Estimates, from a fitted model

# ML-estimated elastic modulus [gigapascals]; ML-estimated highest zone-centre phonon frequency [cm⁻¹]
Si3Pt5 | 187 400
NiNb2O5 | 173 830
TaZn2 | 231 290
Ta4In7H6N3 | 110 1300
OsRu2 | 556 250
Pt3Zn2Al | 196 300
LuAl | 100 310
Cr3Bi2 | 78 260
Ti0.74Nb0.26C (Fm-3m) | 487 670
Ni3H4Pt (P21/m) | 160 950
TiRh0.8Ru0.2Sb | 144 260
Y3Ni2B2N3 | 233 960
WNbFe | 281 330
P3Cl2 | 18.5 530
Mn0.23Al0.77Ni3 | 215 330
Ta0.33Fe0.45Al0.2156Ge0.0044 | 283 410